Compound  Theory  Remark  Result
junction between InGaSb (43.75% In) and In0.3125Al0.6875As0.375Sb0.625, (001) orientation, at the in-plane lattice constant of GaSb  ML-HSE06 + spin-orbit coupling  this method failed a lab check  Ev(In0.4375Ga0.5625Sb) - Ev(In0.3125Al0.6875As0.375Sb0.625) 0.60 eV
junction between AlGaAs (50% Al) and In0.5625Ga0.4375As0.8125Sb0.1875, (001) orientation, at the in-plane lattice constant of GaAs  ML-HSE06 + spin-orbit coupling  this method failed a lab check  Ev(Al0.5Ga0.5As) - Ev(In0.5625Ga0.4375As0.8125Sb0.1875) -0.78 eV
junction between InP and Zn0.4375Cd0.1875Mg0.375S0.375Se0.625, (001) orientation, at the in-plane lattice constant of GaAs  ML-HSE06 + spin-orbit coupling  this method failed a lab check  Ev(InP) - Ev(Zn0.4375Cd0.1875Mg0.375S0.375Se0.625) 1.01 eV
junction between InGaN (12.5% In) and InAlN (25% In), (0001) orientation, at the in-plane lattice constant of GaN  ML-HSE06 + spin-orbit coupling  this method failed a lab check  Ev(In0.125Ga0.875N) - Ev(In0.25Al0.75N) 0.31 eV
junction between InAlP (75% In) and AlAs, (110) orientation, at the in-plane lattice constant of InP  ML-HSE06 + spin-orbit coupling  this method failed a lab check  Ev(In0.75Al0.25P) - Ev(AlAs) -0.13 eV
junction between HgZnS (62.5% Hg) and ZnS, (001) orientation, at the in-plane lattice constant of GaAs  ML-HSE06 + spin-orbit coupling  this method failed a lab check  Ev(Hg0.625Zn0.375S) - Ev(ZnS) 0.25 eV
junction between InAlAs (50% In) and GaAsP (68.75% P), (001) orientation, at the in-plane lattice constant of InP  ML-HSE06 + spin-orbit coupling  this method failed a lab check  Ev(In0.5Al0.5As) - Ev(GaAs0.3125P0.6875) -0.31 eV
junction between Si0.75Ge0.125Sn0.125 and Ge, (110) orientation, at the in-plane lattice constant of Ge  ML-HSE06 + spin-orbit coupling  this method failed a lab check  Ev(Si0.75Ge0.125Sn0.125) - Ev(Ge) -0.36 eV
junction between InP and ZnSeTe (56.25% Te), (001) orientation, at the in-plane lattice constant of InP  ML-HSE06 + spin-orbit coupling  this method failed a lab check  Ev(InP) - Ev(ZnSe0.4375Te0.5625) -0.17 eV
junction between Ge and Al0.25Ga0.75As0.625P0.375, (001) orientation, at the in-plane lattice constant of GaAs0.9375P0.0625  ML-HSE06 + spin-orbit coupling  this method failed a lab check  Ev(Ge) - Ev(Al0.25Ga0.75As0.625P0.375) 0.88 eV
junction between InAlAs (50% In) and InAs, (001) orientation, at the in-plane lattice constant of In0.375Al0.625As  ML-HSE06 + spin-orbit coupling  this method failed a lab check  Ev(In0.5Al0.5As) - Ev(InAs) -0.44 eV
junction between GaAs and In0.75Ga0.25As0.9375P0.0625, (110) orientation, at the in-plane lattice constant of GaAs  ML-HSE06 + spin-orbit coupling  this method failed a lab check  Ev(GaAs) - Ev(In0.75Ga0.25As0.9375P0.0625) -0.31 eV
junction between GaSb and In0.25Al0.5625Ga0.1875N, (0001) orientation, at the in-plane lattice constant of AlN  ML-HSE06 + spin-orbit coupling  this method failed a lab check  Ev(GaSb) - Ev(In0.25Al0.5625Ga0.1875N) 2.02 eV
junction between In0.625Ga0.375As0.375P0.625 and In0.3125Al0.25Ga0.4375As, (001) orientation, at the in-plane lattice constant of InP  ML-HSE06 + spin-orbit coupling  this method failed a lab check  Ev(In0.625Ga0.375As0.375P0.625) - Ev(In0.3125Al0.25Ga0.4375As) -0.12 eV
junction between InGaSb (6.25% In) and InGaSb (43.75% In), (001) orientation, at the in-plane lattice constant of GaSb  ML-HSE06 + spin-orbit coupling  this method failed a lab check  Ev(In0.0625Ga0.9375Sb) - Ev(In0.4375Ga0.5625Sb) -0.13 eV
junction between Al0.5625Ga0.4375As0.875P0.125 and In0.1875Al0.25Ga0.5625As0.5P0.5, (001) orientation, at the in-plane lattice constant of GaAs  ML-HSE06 + spin-orbit coupling  this method failed a lab check  Ev(Al0.5625Ga0.4375As0.875P0.125) - Ev(In0.1875Al0.25Ga0.5625As0.5P0.5) -0.02 eV
junction between Al0.3125Ga0.6875As0.625P0.375 and Al0.0625Ga0.9375As0.6875P0.3125, (001) orientation, at the in-plane lattice constant of InP  ML-HSE06 + spin-orbit coupling  this method failed a lab check  Ev(Al0.3125Ga0.6875As0.625P0.375) - Ev(Al0.0625Ga0.9375As0.6875P0.3125) -0.15 eV
junction between InGaAs (50% In) and InAlP (93.75% In), (001) orientation, at the in-plane lattice constant of GaAs  ML-HSE06 + spin-orbit coupling  this method failed a lab check  Ev(In0.5Ga0.5As) - Ev(In0.9375Al0.0625P) 0.52 eV
ZnS0.125Te0.875/In0.5625Al0.4375P on InP(001)  ML-HSE06 + spin-orbit coupling  this method failed a lab check  Ev(ZnS0.125Te0.875) - Ev(In0.5625Al0.4375P) 0.51 eV
junction between SiGe (59.375% Ge) and Si, (001) orientation, at the in-plane lattice constant of Si0.25Ge0.75  ML-HSE06 + spin-orbit coupling  this method failed a lab check  Ev(Si0.40625Ge0.59375) - Ev(Si) 0.29 eV
junction between InAlAs (25% In) and In0.0625Al0.25Ga0.6875As, (001) orientation, at the in-plane lattice constant of InP  ML-HSE06 + spin-orbit coupling  this method failed a lab check  Ev(In0.25Al0.75As) - Ev(In0.0625Al0.25Ga0.6875As) -0.36 eV
AlAs0.25Sb0.75/In0.25Ga0.75As on In0.5625Ga0.4375As(001)  ML-HSE06 + spin-orbit coupling  this method failed a lab check  Ev(AlAs0.25Sb0.75) - Ev(In0.25Ga0.75As) 0.13 eV
junction between HgCdS (12.5% Hg) and InAlP (62.5% In), (001) orientation, at the in-plane lattice constant of InP  ML-HSE06 + spin-orbit coupling  this method failed a lab check  Ev(Hg0.125Cd0.875S) - Ev(In0.625Al0.375P) -0.73 eV
junction between InGaSb (37.5% In) and InGaAs (25% In), (001) orientation, at the in-plane lattice constant of GaSb  ML-HSE06 + spin-orbit coupling  this method failed a lab check  Ev(In0.375Ga0.625Sb) - Ev(In0.25Ga0.75As) 0.44 eV
junction between GaAsP (12.5% P) and Al0.4375Ga0.5625As0.4375Sb0.5625, (110) orientation, at the in-plane lattice constant of AlAs  ML-HSE06 + spin-orbit coupling  this method failed a lab check  Ev(GaAs0.875P0.125) - Ev(Al0.4375Ga0.5625As0.4375Sb0.5625) -0.58 eV
GaAs0.375Sb0.625/Al0.5Ga0.5As0.4375Sb0.5625 on InP(001)  ML-HSE06 + spin-orbit coupling  this method failed a lab check  Ev(GaAs0.375Sb0.625) - Ev(Al0.5Ga0.5As0.4375Sb0.5625) 0.29 eV
junction between InAlAs (56.25% In) and In0.625Al0.0625Ga0.3125As, (001) orientation, at the in-plane lattice constant of GaSb  ML-HSE06 + spin-orbit coupling  this method failed a lab check  Ev(In0.5625Al0.4375As) - Ev(In0.625Al0.0625Ga0.3125As) -0.18 eV
junction between InGaP (93.75% In) and InP, (110) orientation, at the in-plane lattice constant of InP  ML-HSE06 + spin-orbit coupling  this method failed a lab check  Ev(In0.9375Ga0.0625P) - Ev(InP) 0.01 eV
junction between In0.3125Ga0.6875As0.1875Sb0.8125 and In0.9375Ga0.0625As0.1875P0.8125, (001) orientation, at the in-plane lattice constant of GaSb  ML-HSE06 + spin-orbit coupling  this method failed a lab check  Ev(In0.3125Ga0.6875As0.1875Sb0.8125) - Ev(In0.9375Ga0.0625As0.1875P0.8125) 0.69 eV
junction between SiGe (28.125% Ge) and SiGe (53.125% Ge), (001) orientation, at the in-plane lattice constant of Ge  ML-HSE06 + spin-orbit coupling  this method failed a lab check  Ev(Si0.71875Ge0.28125) - Ev(Si0.46875Ge0.53125) -0.12 eV
junction between AlSb and In0.4375Ga0.5625As0.375Sb0.625, (001) orientation, at the in-plane lattice constant of In0.75Al0.25As  ML-HSE06 + spin-orbit coupling  this method failed a lab check  Ev(AlSb) - Ev(In0.4375Ga0.5625As0.375Sb0.625) -0.28 eV
In0.4375Al0.1875Ga0.375As/In0.4375Ga0.5625As on InAs(001)  ML-HSE06 + spin-orbit coupling  this method failed a lab check  Ev(In0.4375Al0.1875Ga0.375As) - Ev(In0.4375Ga0.5625As) -0.10 eV